ML estimates for materials that may not exist (not first-principles results):

[ML-HSE06] cubic AgFr2AsF6 [Fm-3m, No. 225]: estimated electronic band gap = 3.73 eV
[ML-HSE06] tetragonal Rb2PoBr4Cl2 [I4/mmm, No. 139]: estimated electronic band gap = 3.18 eV